orthorhombic iron disilicide, carbon on the silicon site; ML-r2SCAN with HSE06 band edges (remark: further charges may be stable); transition level above valence band (+1/0): 0.35 eV